ML estimates for materials that may not exist.

ML-r2SCAN run on IrAuLa (Cm) finished: bandwidth of spin-wave excitations = 220 meV